Task: estimate the ML-r²SCAN result for yttrium titanium niobium oxide (YTiNbO₆) [P-43n].
Answer: largest phonon DOS gap 34 cm^-1

Task: estimate the ML-r²SCAN result for the Al-Zn-Ga compound Al₃Zn₃Ga [Imm2].
Answer: crystallographic density D_x 5.2 g/cc

Q: What does ML-r²SCAN give for strontium chromium platinum antimonide (Sr₂CrPt₃Sb₄) [P-4m2]?
A: The C11 is 123 GPa.

Task: estimate the ML-r²SCAN+rVV10 shifted to the HSE06 gap result for AgScZrSe4 [Imma].
Answer: optical anisotropy Δn in the long-wavelength limit 0.08

Q: What does ML-r²SCAN give for the K-Ta-Au compound K₃Ta₇Au₂ [R-3m]?
A: The −ε_1/ε_2 at 633 nm is 0.1.

Q: What does ML-r²SCAN+rVV10 give for amorphous Ge49Fe33B18 oxynitride with 47% N (remark: a learned potential made the glass)?
A: The avg. bond length is 1.88 Å.

Q: What does ML-r²SCAN give for niobium aluminum cobalt silicide (Nb₂Al₃Co₆Si₁₂) [R-3m]?
A: The average imaginary part of the interband relative permittivity (800–2500 nm) is 22.

Q: What does ML-r²SCAN give for the V-Co-Mo-W compound V₄Co₃Mo₄W [Pnma]?
A: The −ε_1/ε_2 at 633 nm is 0.1.